Estimates from a network trained on simulations for possibly hypothetical materials

Crystal; Space group; System; Method; Result
Ca₂Si₄TiZr₂; Pm; (001) facet; ML-RPBE; energy of adsorption of CO (GGA-RPBE) -1.18 eV
SrMgZnIn2; I-4m2; (101) surface; ML-r2SCAN; F adsorption energy (r2SCAN) -2.33 eV
AsAuGeIrK; P2₁/m; (001) facet; an ML model of the study of adsorption in HSE06 (starting from r²SCAN's structures); adsorption energy E_ads of CH₃ calculated with the HSE06 hybrid functional 0.97 eV
BaGe₂Pd; Pmmn; (001) facet; an ML model of the study of adsorption in HSE06 (starting from r²SCAN's structures); HSE06 adsorption energy of O -0.12 eV
Ag4Ge; I4/m; (100) surface; ML-r2SCAN; C adsorption energy (r2SCAN) 4.13 eV
K2HfReO6; R-3m; (0001) surface; ML-r2SCAN; COOH adsorption energy (r2SCAN) -0.68 eV
Y2Cd7; P-3m1; (0001) surface; ML-RPBE; energy of adsorption of OH (GGA-RPBE) -0.06 eV
Fe₃Sb₂; Ibam; (010) facet; ML-BEEF-vdW, on RPBE's structures; H adsorption energy (BEEF-vdW) -0.06 eV
PbGe6Se8; R-3; (10-11) surface; an ML model of the study of adsorption in HSE06+D4 (starting from r²SCAN+rVV10's structures); adsorption energy of hydrogen from HSE06 with the D4 dispersion correction 0.29 eV
orthorhombic iron disilicide; -; (201) facet; ML-RPBE; adsorption energy of atomic carbon at the GGA-RPBE level 2.48 eV
CuPtZr; P6₃/mmc; (112̄0) facet; ML-RPBE; adsorption energy of atomic oxygen at the GGA-RPBE level -1.66 eV
La₄RuSn₂; C2/m; (112) facet; ML-RPBE; adsorption energy of atomic hydrogen at the GGA-RPBE level -0.76 eV
KPtGa; P213; (110) surface; ML-RPBE; energy of adsorption of CO (GGA-RPBE) -1.11 eV
Al₂O₅Sr₂; P2₁/c; (001) facet; an ML model of the study of adsorption in HSE06 (starting from r²SCAN's structures); adsorption energy E_ads of H₂O calculated with the HSE06 hybrid functional -0.87 eV
AsCrNi₂; Fm3̄m; (110) facet; ML-RPBE; adsorption energy of atomic nitrogen at the GGA-RPBE level -0.49 eV
Fe₃Ge₄Zn₃; Im3̄m; (110) facet; an ML model of the study of adsorption in HSE06 (starting from r²SCAN's structures); HSE06 adsorption energy of H -0.40 eV